Estimated by a model fitted to DFT

With estimated HSE, we obtain for vacancy-mediated Se diffusion on the O sublattice in bixbyite scandia (q = 0) a migration barrier of 3.88 eV.
With surrogate HSE, we obtain for a N self-interstitial complexed with a F interstitial in wurtzite gallium(III) nitride [#186] a pair binding energy (F(i)[-1] + N(i)[+1] ⇌ (F(i)-N(i))[0], energy released on pairing) of 1.08 eV.
Calculations on a vacancy on the Y sublattice complexed with substitutional P on the Y site in cubic yttria with estimated HSE (remark: shallow levels aren't counted) yield an ε(+2/-1) − E_v of 1.49 eV.
With surrogate HSE, we obtain for a K interstitial complexed with substitutional As on the O site in ceria (cerium dioxide) a pair binding energy (As(O)[+3] + K(i)[+1] ⇌ (As(O)-K(i))[+4], energy released on pairing) of -0.11 eV.
With surrogate HSE, we obtain for K on Ge's site next to Se on O's site in alpha-quartz GeO2 [P3121] (remark: shallow levels aren't counted) an ε(-1/-2) − E_v of 3.54 eV.
Calculations on Te on a lattice site complexed with C on a lattice site in α-germanium with surrogate HSE yield a pair binding energy (C(Ge)[0] + Te(Ge)[+2] + 2 e⁻ ⇌ (C(Ge)-Te(Ge))[0], energy released on pairing) of 0.42 eV.
With ML-predicted HSE, we obtain for a vacancy on the O sublattice complexed with substitutional C on the Sn site in rutile stannic oxide (remark: shallow levels aren't counted) an E_c − ε(+3/+2) of 2.81 eV.
With ML-estimated r²SCAN, we obtain for Ca migration by the interstitial mechanism in BAs [F-43m] (zinc-blende, charge +2) a migration barrier of 1.82 eV.